Machine-learning estimates for materials that may not exist (not simulated directly).

Task: estimate the ML-DFT-r2SCAN result for the (221) surface plane of V₂MnB₂ (vanadium manganese boride) (P4/mbm, No. 127).
Answer: WF 4.41 eV

Task: estimate the ML-r2SCAN+rVV10 result for ZnSiTe₃ (C2/m, No. 12).
Answer: bulk elastic modulus 26.0 GPa

Q: What does ML-DFT-r2SCAN give for the (010) surface plane of bismuth sulphide (C2/m, No. 12) (from the bulk band edges)?
A: The VBM depth below vacuum is 5.60 eV.

Q: What does ML-r2SCAN with HSE06's shift give for a-Ge–Si–O (17.3 at.% Ge, 16 at.% Si and 66.7 at.% O) (remark: a learned potential made the glass; this method failed a lab check)?
A: The estimated optical band gap (Tauc) is 5.54 eV.

Q: What does ML-r2SCAN+rVV10 give for Np₃CeK₄TeS₇ (C2/c, No. 15)?
A: The effective mass of a hole (m*_h) is 3.8 mₑ.

Task: estimate the ML-DFT-r2SCAN result for Y₃SiTe₂N₃ (Fmm2, No. 42).
Answer: high-frequency dielectric constant ε_∞ 7.71

Q: What does ML-DFT-r2SCAN give for BaNi₂P₄ (barium nickel phosphide) (Immm, No. 71)?
A: The shear modulus of elasticity is 59 GPa.

Q: What does ML-DFT-r2SCAN give for RhGaAsSe (R3m, No. 160)?
A: The shear modulus of elasticity is 20.5 GPa.